# Machine-learning estimates (not calculations)

Q: What does ML-r2SCAN+U give for Ga2Fe4S9 in I4_1/a (remark: without LO-TO splitting)?
A: The highest optical phonon frequency at Γ is 405 1/cm.

Task: estimate the ML-r2SCAN+rVV10 result for CsSmCuSe3 in Cmcm (remark: without LO-TO splitting).
Answer: highest optical phonon frequency at Γ 220 1/cm

Q: What does ML-r2SCAN give for CaCoAg3 in C2/m (remark: without LO-TO splitting)?
A: The highest optical phonon frequency at Γ is 236 1/cm.

Task: estimate the ML-r2SCAN+U result for K2Nb6VCl18 in R-3 (remark: without LO-TO splitting).
Answer: highest optical phonon frequency at Γ 360 1/cm

Task: estimate the ML-r2SCAN result for PdGeSbO6 in P-31c (remark: without LO-TO splitting).
Answer: highest optical phonon frequency at Γ 687 1/cm

Q: What does ML-r2SCANh give for MgTeO4 in Pbcn (remark: without LO-TO splitting)?
A: The highest optical phonon frequency at Γ is 824 1/cm.

Task: estimate the ML-r2SCAN result for MgBiO3 in R-3 (remark: without LO-TO splitting).
Answer: highest optical phonon frequency at Γ 567 1/cm

Task: estimate the ML-r2SCAN result for ThMoO4(TeO3) in P2_1/c (remark: without LO-TO splitting).
Answer: highest optical phonon frequency at Γ 924 1/cm

Q: What does ML-r2SCAN give for AgSc(SO4)2 in C2/m (remark: without LO-TO splitting)?
A: The highest optical phonon frequency at Γ is 1269 1/cm.

Q: What does ML-r2SCAN give for BiZnF6 in R-3 (remark: without LO-TO splitting)?
A: The highest optical phonon frequency at Γ is 496 1/cm.

Q: What does ML-r2SCAN give for Sc4CuC2Bi in P-6m2 (remark: without LO-TO splitting)?
A: The highest optical phonon frequency at Γ is 503 1/cm.

Q: What does ML-r2SCAN give for Tm3CuSnS7 in P6_3 (remark: without LO-TO splitting)?
A: The highest optical phonon frequency at Γ is 392 1/cm.